Machine-learning estimates (not calculations).

When tetragonal In$_2$Te$_5$IrPt$_3$Pb$_4$ in I422, no. 97 is calculated with ML-PBEsol, the bulk modulus is 83 GPa.
When the 1L-WS$_2$/magnesium(10$\bar{1}$0) interface is calculated with ML-r2SCAN+rVV10 with HSE06 band edges (remark: this method failed a lab check), the electron barrier is 0.39 eV.
When amorphous alumina covered by crystalline Pt$_3$Ni is calculated with ML-r²SCAN (remark: a learned potential made the glass; this method failed a lab check), the effective work function is 5.44 eV.
When monoclinic CaZnGe$_2$O$_6$ in C2/c, no. 15 is calculated with ML-r²SCAN (remark: without LO-TO splitting), the highest zone-center phonon frequency is 849 cm-1.
When tetragonal TiIrAuCu in P4/nmm, no. 129 is calculated with ML-r²SCAN, the bulk modulus is 197 GPa.
We ran ML-r2SCAN+rVV10 on the palladium(111)/lithium gallate (010) interface (remark: this method failed a lab check) and found that its work of separation is 1.43 J/m².
We ran ML-r²SCAN on Li in Mo at 450 K and found that its free energy of segregation to grain boundaries is -0.59 eV.
We ran ML-r2SCAN+rVV10 on Fe(110) on V2O5(001) (shcherbinaite structure) (remark: this method failed a lab check) and found that its work of separation is 2.04 J/m².
When tetragonal Na$_4$Sn$_3$GeP$_4$ in P4$_2$/mmc, no. 131 is calculated with ML-r2SCAN+rVV10, the formation energy is -0.30 eV/atom.
We ran ML-r2SCAN+rVV10 with HSE06 band edges on rhombohedral barium orthovanadate (01$\bar{1}$2) with an orthorhombic neodymium scandate (001) overlayer (remark: 4f levels left out) and found that its valence offset (film less substrate) is 1.10 eV.
When F-43m TaRuSb(100) on F-43m ZnSe(100) is calculated with ML-r2SCAN+rVV10 with HSE06 band edges, the valence offset (film less substrate) is 0.70 eV.
When tetragonal YMoB$_4$ in I4/mmm, no. 139 is calculated with ML-r²SCAN, the formation energy is -0.62 eV/atom.